Surrogate-model predictions

Calculations on BaS (100) [Fm$\bar{3}$m] with a Cu$_{2}$CdGeTe$_{4}$ (110) [I$\bar{4}$2m] overlayer with surrogate r2SCAN+rVV10 yield a work of separation (WoS) of 0.52 J/m2.
With surrogate r2SCAN+rVV10, we obtain for Hf$_{2}$S (0001) [P6$_{3}$/mmc] with a Bi$_{3}$Se$_{4}$ (0001) [R$\bar{3}$m] overlayer a work of separation (WoS) of 3.48 J/m2.
With surrogate r2SCAN+rVV10, we obtain for ScSb (100) [Fm$\bar{3}$m] with a NiB (110) [Cmcm] overlayer a work of separation (WoS) of 2.21 J/m2.
Calculations on YPd$_{3}$ (100) [Pm$\bar{3}$m] with a SrHg (110) [Pm$\bar{3}$m] overlayer with surrogate r2SCAN+rVV10 yield a work of separation (WoS) of 2.66 J/m2.
Calculations on TiSb$_{2}$ (101) [I4/mcm] with a ScB$_{2}$ (0001) [P6/mmm] overlayer with surrogate r2SCAN+rVV10 yield a work of separation (WoS) of 2.8 J/m2.
With surrogate r2SCAN+rVV10, we obtain for Fm-3m VN(100) on P4/nmm PrOCl(001) (remark: this method failed a lab check: work of separation) a work of separation (WoS) of 0.49 J/m2.
Calculations on the RuAl (110)/β-NaFeO2-type MgSiN$_{2}$ (100) interface with surrogate r2SCAN+rVV10 (remark: this method failed its lab check) yield an interfacial cleavage energy of 2.22 J/m2.
With surrogate r2SCAN+rVV10, we obtain for Fm-3m TaC(100) on P63/mmc PtSb(10-11) a work of separation (WoS) of 2.01 J/m2.
With surrogate r2SCAN+rVV10, we obtain for P63/mmc Os(10-10) on P63/mmc Sr(0001) a work of separation (WoS) of 2.83 J/m2.
Calculations on Na (100) [Im$\bar{3}$m] with a Pt$_{3}$Te$_{4}$ (0001) [R$\bar{3}$m] overlayer with surrogate r2SCAN+rVV10 yield a work of separation (WoS) of 0.92 J/m2.
With surrogate r2SCAN+rVV10, we obtain for RuSi (110) [P2$_{1}$3] with a ZrRu (110) [Pm$\bar{3}$m] overlayer (remark: this method failed a lab check: work of separation) a work of separation (WoS) of 4.69 J/m2.
With surrogate r2SCAN+rVV10, we obtain for BaTe$_{3}$ (100) [P$\bar{4}$2$_{1}$m] with a CuAl$_{2}$ (101) [I4/mcm] overlayer (remark: this method failed a lab check: work of separation) a work of separation (WoS) of 1.25 J/m2.
With surrogate r2SCAN+rVV10, we obtain for P6/mmm NbB2(0001) on R3m NiS(11-20) a work of separation (WoS) of 3.85 J/m2.
Calculations on Cmcm NbB(010) on P-3m1 ZrS2(0001) with surrogate r2SCAN+rVV10 (remark: this method failed a lab check: work of separation) yield a work of separation (WoS) of 2.4 J/m2.
With surrogate r2SCAN+rVV10, we obtain for Fm-3m Co(110) on R3m MoS2(0001) (remark: this method failed a lab check: work of separation) a work of separation (WoS) of 1.26 J/m2.
With surrogate r2SCAN+rVV10, we obtain for MgO$_{2}$H$_{2}$ (0001) [P$\bar{3}$m1] with an AlNbO$_{4}$ (001) [C2/m] overlayer a work of separation (WoS) of 0.52 J/m2.
With surrogate r2SCAN+rVV10, we obtain for HoTl (100) [Pm$\bar{3}$m] with a TiSi$_{2}$ (111) [Fddd] overlayer a work of separation (WoS) of 2.94 J/m2.
Calculations on CdAs$_{2}$O$_{6}$ (10$\bar{1}$0) [P$\bar{3}$1m] with a Sr$_{3}$SiO (010) [Pnma] overlayer with surrogate r2SCAN+rVV10 yield a work of separation (WoS) of 2.77 J/m2.
With surrogate r2SCAN+rVV10, we obtain for Fm-3m Pd(100) on Pm-3m AuZn(100) a work of separation (WoS) of 4.15 J/m2.
With surrogate r2SCAN+rVV10, we obtain for PtSe$_{2}$ (0001) [P$\bar{3}$m1] with a NbGe$_{2}$ (10$\bar{1}$0) [P6$_{2}$22] overlayer a work of separation (WoS) of 1.16 J/m2.
With surrogate r2SCAN+rVV10, we obtain for Ru$_{2}$B$_{3}$ (10$\bar{1}$2) [P6$_{3}$/mmc] with an Ag (110) [Fm$\bar{3}$m] overlayer a work of separation (WoS) of 2.53 J/m2.
Calculations on Ca$_{2}$Nb$_{2}$O$_{7}$ (110) [Fd$\bar{3}$m] with a LuIr$_{2}$ (110) [Fd$\bar{3}$m] overlayer with surrogate r2SCAN+rVV10 (remark: this method failed a lab check: work of separation) yield a work of separation (WoS) of 1.61 J/m2.
With surrogate r2SCAN+rVV10, we obtain for the AgMg (110)/scheelite-type CaMoO$_{4}$ (112) interface (remark: this method failed a lab check: a work of adhesion's change between two substrates) an interfacial cleavage energy of 0.79 J/m2.
Calculations on Na (111) [Im$\bar{3}$m] with an As (0001) [R$\bar{3}$m] overlayer with surrogate r2SCAN+rVV10 yield a work of separation (WoS) of 0.78 J/m2.